Surrogate-model predictions

trigonal Ta2C(0001) deposited on tetragonal Gd2BiO2(001) / ML-estimated r²SCAN+rVV10 / work of interfacial separation 3.1 J/m^2
monoclinic ScNbO4(110) deposited on cubic Ca2Nb2O7(110) / ML-estimated r²SCAN+rVV10 / work of interfacial separation 1.13 J/m^2
W(100) [Pm-3n] deposited on cubic Co2MnGa(100) / ML-estimated r²SCAN+rVV10 / work of interfacial separation 5.61 J/m^2
tetragonal MnPt(110) deposited on hexagonal YSi2(11-20) / ML-estimated r²SCAN+rVV10 / work of interfacial separation 3.02 J/m^2
P63/mmc Pt2B(10-10) on P6/mmm BaAg5(0001) / ML-estimated r²SCAN+rVV10 / work of interfacial separation 2.52 J/m^2
rhombohedral PtCoO2(0001) deposited on orthorhombic BaCu2Se2(001) / ML-estimated r²SCAN+rVV10 (remark: this method failed a lab check: work of separation) / work of interfacial separation 3.28 J/m^2
orthorhombic AuSn4(010) deposited on tetragonal TeO2(101) / ML-estimated r²SCAN+rVV10 (remark: this method failed a lab check: work of separation) / work of interfacial separation 0.44 J/m^2
orthorhombic TiGe2(001) deposited on rhombohedral Al4C3(0001) / ML-estimated r²SCAN+rVV10 (remark: this method failed a lab check: work of separation) / work of interfacial separation 1.12 J/m^2
F-43m CdSe(110) on Pnma GdGaO3(001) / ML-estimated r²SCAN+rVV10 / work of interfacial separation 0.7 J/m^2
TaN(10-10) [P-6m2] deposited on tetragonal NbPd3(001) / ML-estimated r²SCAN+rVV10 / work of interfacial separation 3.2 J/m^2
hexagonal AuSn(10-10) deposited on rhombohedral AgScO2(0001) / ML-estimated r²SCAN+rVV10 (remark: this method failed a lab check: work of separation) / work of interfacial separation 2.19 J/m^2
hexagonal Nb3Te4(10-10) deposited on cubic MgCu2(100) / ML-estimated r²SCAN+rVV10 / work of interfacial separation 1.33 J/m^2